A machine-learned model estimated all of the following values to approximate the stated functional; they are not calculations or measurements. Some random noise has been added.

Entry for F occupying one Se site and O occupying one Se site on neighbouring sites in bulk 2H-WSe2: ML-HSE06 pair stabilization energy (energy saved by combining two neutral defects into a neutral complex) = 0.5 eV.
Turning to the amorphous Sc2O3/Si3Ge(001) heterointerface hosting an interstitial C atom (remark: an idealized interface; a learned potential made the glass), the ML-r2SCAN minimum segregation energy (interface minus semiconductor interior, at the most favourable site) amounts to -1.5 eV.
For reference, the ML-r2SCAN relaxed interfacial work of separation for La2SiO5(-101) (X1 oxyorthosilicate structure) covered first with Cl at 0.42 monolayer coverage and then with CuPd(110) (remark: not checked against measurements) is 0.4 J/m².
Here the defect-defect binding energy for an extra Pd atom between lattice sites and Se at a site normally held by Ge side by side in SiGe (remark: all defects neutral) is given by ML-HSE06 as 1.0 eV.
